Estimated by a model fitted to DFT

orthorhombic PbO (100) covered by rhombohedral GeTe (11-20) was studied in estimated r2SCAN+rVV10, where its work of separation equals 0.32 J/m^2.
Im-3m V(100) on Fddd SrN6(001) was studied in estimated r2SCAN+rVV10 (remark: this method failed a lab check: work of separation), where its work of separation equals 4.02 J/m^2.
I4/mcm W5Si3(100) on P212121 ZnO2H2(001) was studied in estimated r2SCAN+rVV10 (remark: this method failed a lab check: work of separation), where its work of separation equals 1.51 J/m^2.
Within estimated r2SCAN+rVV10, face-centered cubic Al (111) covered by body-centered cubic Ta (111) is found to have a work of separation of 4.06 J/m^2.
body-centered cubic Na (110) covered by inverse perovskite Ti3AlN (111) was studied in estimated r2SCAN+rVV10, where its work of separation equals 1.25 J/m^2.
Within estimated r2SCAN+rVV10, rhombohedral ZnSnO3 (11-20) covered by face-centered cubic Pt (100) (remark: this method failed a lab check: work of separation) is found to have a work of separation of 1.86 J/m^2.
Within estimated r2SCAN+rVV10, rhombohedral YI3 (0001) covered by cubic GaP (100) is found to have a work of separation of 0.24 J/m^2.
B2 YbIn (100) covered by face-centered cubic Au (110) was studied in estimated r2SCAN+rVV10, where its work of separation equals 3.06 J/m^2.
Within estimated r2SCAN+rVV10, orthorhombic YCuS2 (100) covered by monoclinic YNbO4 (22-1) is found to have a work of separation of 1.11 J/m^2.
orthorhombic Bi2SiO5 (100) covered by cubic Nb3Sn (110) was studied in estimated r2SCAN+rVV10 (remark: this method failed a lab check: work of separation), where its work of separation equals 3.81 J/m^2.
α-NdB3O6 (10-1) covered by cubic GaAs (100) was studied in estimated r2SCAN+rVV10, where its work of separation equals 0.47 J/m^2.
Within estimated r2SCAN+rVV10, B-terminated AlB2 (0001) (aluminium diboride structure) covered by Pd (111) (remark: this method has passed no lab check, and failed one on pairs that react) is found to have a work of separation of 3.45 J/m^2.
Within estimated r2SCAN+rVV10, MgF2 (100) (rutile structure) covered by Au (001) (remark: this method failed a lab check: a work of adhesion's change between two substrates) is found to have a work of separation of 0.36 J/m^2.
F-43m CuCl(110) on C2221 Y3TaO7(100) was studied in estimated r2SCAN+rVV10, where its work of separation equals 0.36 J/m^2.
Fm-3m Pt(100) on C2/m NbSb2(10-1) was studied in estimated r2SCAN+rVV10, where its work of separation equals 3.03 J/m^2.
hexagonal WB2 (10-12) covered by 413 MAX phase AlTi4N3 (0001) was studied in estimated r2SCAN+rVV10, where its work of separation equals 5.12 J/m^2.